These calculated values have been blurred a little, so none is exact.

The approximate HSE06 hybrid DFT value of the pair binding energy for neutral defects (isolated defects minus complex) for substitutional As adjacent to substitutional As in diamond (carbon) (remark: As_C–As_C(0) has rearranged away from the named sites; the host may rearrange around As_C–As_C(0); As_C–As_C(0) may not be converged) is about 0.68 eV.
Note that the approximate HSE06 hybrid DFT pair binding energy for neutral defects (isolated defects minus complex) for Be on Ga's site next to O on N's site in wurtzite GaN (P63mc) is about 3.61 eV.
At the approximate HSE06 hybrid DFT level, the pair binding energy for neutral defects (isolated defects minus complex) for C on O's site next to W on Hf's site in monoclinic HfO2 (P21/c) (remark: C_O–W_Hf can rearrange into a lower defect) is about 3.95 eV.
This section concerns an Al atom occupying a Hf lattice site adjacent to a S atom occupying an O lattice site in m-hafnium dioxide (remark: a level of Al_Hf–S_O may be missing), whose pair binding energy for neutral defects (isolated defects minus complex) in approximate HSE06 hybrid DFT is 2.1 eV.
We report the approximate HSE06 hybrid DFT pair binding energy for neutral defects (isolated defects minus complex) for a Ta atom occupying a Hf lattice site adjacent to an interstitial N atom in baddeleyite-type hafnium dioxide (remark: Ta_Hf–N_i can rearrange into a lower defect; N_i can rearrange into a lower defect) as about 3.02 eV.
Based on approximate HSE06 hybrid DFT, the pair binding energy for neutral defects (isolated defects minus complex) for a Cl atom occupying an O lattice site adjacent to the O vacancy in dicopper oxide (Pn3̄m) is estimated at 1.05 eV.
Result for a Ge atom occupying a Ga lattice site adjacent to a S atom occupying an O lattice site in monoclinic gallia, approximate HSE06 hybrid DFT level, pair binding energy for neutral defects (isolated defects minus complex): about -0.10 eV.
Here the pair binding energy for neutral defects (isolated defects minus complex) for a F atom occupying a C lattice site adjacent to a N atom occupying a C lattice site in 4H-carborundum is given by approximate HSE06 hybrid DFT as 1.07 eV.
The approximate HSE06 hybrid DFT pair binding energy for neutral defects (isolated defects minus complex) for a Cl atom occupying an O lattice site adjacent to a Hf atom occupying a Ga lattice site in beta-gallia is -0.9 eV.
